Machine-learning estimates, not calculations

| Crystal | Theory | Remark | Result |
|---|---|---|---|
| Fm-3m Rh(111) on P21 Te2O5(001) | ML-r2SCAN+rVV10 | this method failed a lab check: work of separation | work of interfacial separation 1.4 J m-2 |
| cubic CoGa (110) grown on cubic HfO2 (111) | ML-r2SCAN+rVV10 | this method failed a lab check: work of separation | work of interfacial separation 0.7 J m-2 |
| rhombohedral KLaO2 (10-14) grown on cubic LaN (100) | ML-r2SCAN+rVV10 | - | work of interfacial separation 1.4 J m-2 |
| L12 NbIr3 (111) grown on β′-NbRu (110) | ML-r2SCAN+rVV10 | - | work of interfacial separation 5.3 J m-2 |
| Pd (001)/rock salt-structured HfN (110) | ML-r2SCAN+rVV10 | this method has passed no lab check, and failed one on pairs that react | work of separation (WoS) 4.7 J m-2 |
| cubic ScPt (110) grown on orthorhombic Rb2P3 (001) | ML-r2SCAN+rVV10 | this method failed a lab check: work of separation | work of interfacial separation 0.4 J m-2 |
| Pm-3m TiRu(100) on P21/m TaSe3(10-1) | ML-r2SCAN+rVV10 | - | work of interfacial separation 2.8 J m-2 |
| orthorhombic YGe (001) grown on orthorhombic PdGe (101) | ML-r2SCAN+rVV10 | - | work of interfacial separation 1.9 J m-2 |